{"formula": "CuPd4Sb2", "sg": "#123", "xc": "ML-r2SCAN", "sunlight absorbed by an opaque piece [%]": 32.7}